Rough figures, taken from calculations and perturbed at random

approximate HSE predicts that the F_O-C_O associate in ferroelectric orthorhombic HfO2 has a (-/3-) level relative to the valence band maximum of 5.67 eV.